Crystal, Symmetry, System, Theory, Remark, Result
zirconia with a Cd₃Fe metal gate, -, -, ML-r2SCAN, a learned potential made the glass, rigid work of separation 0.55 J m-2
RbAuOF7, P-1, at 300 K, ML-r²SCAN+rVV10, -, κ_L (isotopically pure) 0.70 W m⁻¹ K⁻¹
HfZrBi2O7, Cmce, -, ML-r2SCAN, -, estimated band gap E_g 2.73 eV
Nb₃TaSr₂Na₄Te₁₄, Cmce, (001) facet, ML-r²SCAN+rVV10, -, valence band maximum below the vacuum level 5.30 eV
Sn₂Zn₂Ba, P-42₁m, (001) facet, ML-r2SCAN, -, electron work function 2.89 eV
"ZnSe₀.₇₅S₀.₂₅/In₀.₄₃₇₅Al₀.₄₃₇₅Ga₀.₁₂₅As₀.₃₁₂₅P₀.₆₈₇₅ heterojunction, strained to ZnS (001)", -, -, ML-HSE06 + SOC, this method failed a lab check, ΔE_v (ZnS₀.₂₅Se₀.₇₅ relative to In₀.₄₃₇₅Al₀.₄₃₇₅Ga₀.₁₂₅As₀.₃₁₂₅P₀.₆₈₇₅) -0.64 eV
Y₅GeS₄, Cmcm, -, ML-rev-vdW-DF2, -, formation energy -1.98 eV per atom
AlKSiO₄, Pna2₁, -, ML-r2SCAN, without LO-TO splitting, top zone-centre optical mode 1126 cm^-1
"barium magnesium fluoride (010) (Cmc2₁) with a barium titanate (100) (P4mm) overlayer, fit 2", -, -, ML-r²SCAN+rVV10 with HSE06 band edges, -, ΔE_v (BaTiO₃ relative to BaMgF₄) 3.22 eV
iridium, Fm-3m, single ruthenium impurity atom, ML-r2SCAN, -, heat of solution ΔH_sol from the pure element -0.16 eV
AlMnCOBr₄, P-1, -, ML-r²SCAN and r²SCAN+rVV10, -, static dielectric constant κ 5.01
NaCu3Hf2O6, P63/mcm, (0001) surface, ML-r2SCAN, -, valence band maximum below the vacuum level 3.26 eV
KNbO3/BiInO3 on SrTiO3(001), -, -, an ML model of a dielectric-dependent hybrid + SOC, this method failed a lab check, ΔE_c (BiInO₃ relative to KNbO₃) 1.46 eV
CdTi₅Zr₆N₉, R-3m, (01-18) facet, ML-r2SCAN, -, electron work function 2.81 eV
Fm-3m LiCl(100) on P63/mmc MoS2(0001), -, -, ML-r²SCAN+rVV10 with HSE06 band edges, -, ΔE_v (LiCl relative to MoS₂) -2.20 eV
TaYSrBaO₆, P4₂/n, O vacancy defect, ML-DD-RSH-CAM, further charges may be stable, (+/0) thermodynamic transition level above the valence band edge 5.24 eV
CuSbSe2, I-42d, "Cu and Sb on each other's sites, charge: 0", ML-r2SCAN, -, close anti-site pair energy 1.00 eV
Sn₂Cu₃Te₅O₂, P-42₁m, (102) facet, ML-r2SCAN, -, electron work function 5.23 eV
Mo₈P₅ deposited on InGaAs₂ (001), -, -, ML-r2SCAN, -, interfacial energy γ 1.15 J m-2
ScAg₄ deposited on aluminum antimonide (001), -, -, ML-r2SCAN, -, interfacial energy γ 0.40 J m-2
Be₁₅Pd₂Li, P-6m2, -, "ML-r²SCAN, quasi-harmonic to first order", -, mean linear thermal expansion coefficient at 300 K from r2SCAN 11.4 ×10⁻⁶ K⁻¹
tin monoselenide, R3m, "migration of the Sn vacancy, ion charge: 2, path: the easiest", ML-r²SCAN+rVV10 on a learned potential's paths, -, migration energy ΔE_m 0.97 eV
NaAsSe₂, C2/c, -, ML-DD-r²SCANH with spin-orbit coupling, -, estimated band gap E_g 1.78 eV
potassium (110) on top of titanium disilicide (001) (C54 type), -, -, ML-r²SCAN+rVV10, this method failed a lab check, work of separation 0.82 J m-2